Here, TlVH2O3 has an ML-estimated modulus of rigidity of 20.9 GPa.